Learned estimates of DFT results for known or invented materials

At the ML-r²SCAN level, LaPd3Sn2 (P4bm, No. 100) shows a plasma frequency of 4.2 eV.